Estimates, from a fitted model

Columns: ML-estimated band gap energy [eV]; ML-estimated thermal conductivity [W/(m K)]
CuGa0.47Cr0.53O2 = 3.0, 4.13
AlAgHg2S4 = 1.7, 0.479
Ba2Si0.96Ti0.04Te2S2 = 1.9, 0.73
Be2In2Se5 = 2.1, 2.65
Nb₀.₀₆Ti₀.₉₄S₂ = 0.67, 4.88
Pb₀.₉Sr₀.₁S = 0.9, 0.95
RbSb₃(TeO₆)₂ = 3.8, 2.12
CsCd₄In₅S₁₂ = 2.4, 1.35